Surrogate-model predictions

Q: What does surrogate r2SCAN+rVV10 give for FeSe2(101)/TiPtGe(110)?
A: The work of separation W_sep is 1.8 J m⁻².

Task: estimate the surrogate r2SCAN+rVV10 result for NdMg2(111)/FeSn(10-10).
Answer: work of separation W_sep 2.4 J m⁻²

Q: What does surrogate r2SCAN+rVV10 give for Co2Si(100)/Na3OCl(100) (remark: this method failed a lab check: work of separation)?
A: The work of separation W_sep is 2.1 J m⁻².

Q: What does surrogate r2SCAN+rVV10 give for TmTl(111)/VIr3(110)?
A: The work of separation W_sep is 3.9 J m⁻².

Task: estimate the surrogate r2SCAN+rVV10 result for LaYO3(001)/cubic GeTe(100).
Answer: work of separation W_sep 1 J m⁻²

Q: What does surrogate r2SCAN+rVV10 give for Ni3Sn4(20-1)/TiRe(110)?
A: The work of separation W_sep is 3.5 J m⁻².

Task: estimate the surrogate r2SCAN+rVV10 result for CrB(111)/NbP(101).
Answer: work of separation W_sep 3.6 J m⁻²

Task: estimate the surrogate r2SCAN+rVV10 result for TiS2(0001)/ZnWO4(110).
Answer: work of separation W_sep 0.4 J m⁻²

Task: estimate the surrogate r2SCAN+rVV10 result for SiC(111)B [F-43m]/KCl(100).
Answer: work of separation W_sep 0.5 J m⁻²

Task: estimate the surrogate r2SCAN+rVV10 result for P63/mmc Mg(10-10) on Pmn21 Cu2ZnSiS4(110) (remark: this method failed a lab check: work of separation).
Answer: work of separation W_sep 0.8 J m⁻²

Q: What does surrogate r2SCAN+rVV10 give for t-HfO2(001)/ZnAl2S4(100)?
A: The work of separation W_sep is 0.8 J m⁻².

Q: What does surrogate r2SCAN+rVV10 give for Pt2Si(101)/Co2Si(001)?
A: The work of separation W_sep is 3.5 J m⁻².

Q: What does surrogate r2SCAN+rVV10 give for P63/mmc MoTe2(0001) on P63/mmc BaAgSb(0001)?
A: The work of separation W_sep is 0.5 J m⁻².

Task: estimate the surrogate r2SCAN+rVV10 result for P-6m2 MoP(10-10) on Pna21 ZnSiN2(100) (remark: this method failed a lab check: work of separation).
Answer: work of separation W_sep 1.8 J m⁻²

Q: What does surrogate r2SCAN+rVV10 give for MgSiAs2(001)/PdSe2(001)?
A: The work of separation W_sep is 0.8 J m⁻².

Q: What does surrogate r2SCAN+rVV10 give for P21/c Pt5Se4(001) on Pm-3m SrTiO3(100) (remark: this method failed a lab check: work of separation)?
A: The work of separation W_sep is 0.8 J m⁻².

Task: estimate the surrogate r2SCAN+rVV10 result for YF3(010)/PdP2O6(010).
Answer: work of separation W_sep 0.3 J m⁻²

Q: What does surrogate r2SCAN+rVV10 give for an Au(001) coating on corundum-type In2O3(11−20) (remark: this method failed a lab check: a work of adhesion's change between two substrates)?
A: The work of separation W_sep is 1.1 J m⁻².

Q: What does surrogate r2SCAN+rVV10 give for an In(101) coating on B-terminated NbB2(0001) (remark: this method has passed no lab check, and failed one on pairs that react)?
A: The work of separation W_sep is 1.8 J m⁻².

Q: What does surrogate r2SCAN+rVV10 give for Fd-3m LaRu2(110) on Fm-3m Al(111)?
A: The work of separation W_sep is 3.4 J m⁻².

Task: estimate the surrogate r2SCAN+rVV10 result for GdGaO3(110)/Si2N2O(110).
Answer: work of separation W_sep 2.5 J m⁻²

Task: estimate the surrogate r2SCAN+rVV10 result for Hf3Ge2(110)/NbAs(001).
Answer: work of separation W_sep 4.5 J m⁻²

Q: What does surrogate r2SCAN+rVV10 give for Ti2AlC(0001)/trigonal Pr2O3(0001) (remark: this method failed a lab check: work of separation)?
A: The work of separation W_sep is 2.3 J m⁻².

Q: What does surrogate r2SCAN+rVV10 give for ZrSi(010)/Ir2Si(001)?
A: The work of separation W_sep is 3.8 J m⁻².